Estimated by a model fitted to DFT

estimated HSE06 predicts that N at a site normally held by O paired with As substituting for Hf at nearest-neighbour distance in monoclinic HfO2 has a complex binding energy with E_F at the host's own trapped hole's level of -0.12 eV.
ML-estimated HSE06 gives a single Al vacancy immediately neighbouring the Sc-on-Al substitution in α-Al2O3 (remark: shallow levels aren't counted) a transition level above valence band (+2/+1) of 0.6 eV.
surrogate HSE06 gives vacancy-mediated Sr_Si (V_Si partner) carrying total charge +2 in 4H-SiC a migration enthalpy of 4.8 eV.